Approximate values from a learned model for known or invented materials (not simulated directly)

ML-r2SCAN meta-GGA run on Au3Zn5(111) [Cmmm] finished: work function φ = 4.46 eV
ML-r2SCAN meta-GGA run on IrY–a-ZrO2 interface (remark: a learned potential made the glass; this method failed a lab check) finished: Φ_m,eff = 3.62 eV
ML-r2SCAN meta-GGA run on La2Nb3O9(001) [Pm] finished: γ_surf = 1.16 J/m^2
ML-r2SCAN meta-GGA run on Li in the Cu matrix (T = 750 K) finished: free energy of solute segregation to grain boundaries = -0.23 eV
ML-r²SCAN+rVV10 with HSE06 band edges run on orthorhombic CaB2O4(101)/monoclinic HfSe3(001) finished: valence band offset of CaB2O4 with respect to HfSe3 = -2.30 eV
ML-r2SCAN meta-GGA run on Mg2CaTe3 [Cc] finished: r2SCAN-BTE orientationally averaged lattice thermal conductivity at 300 K in the isotopically pure limit = 2.52 W/m-K
ML-r²SCAN+rVV10 run on tetragonal ZnSnP2(110) with an orthorhombic Pd3B(110) overlayer (remark: this method failed a lab check) finished: work of separation = 2.26 J/m^2
ML-HSE06 hybrid DFT run on amorphous Ge31.7Ti1.7O66.7 (remark: a learned potential made the glass) finished: estimated E_g (with band tails) = 4.88 eV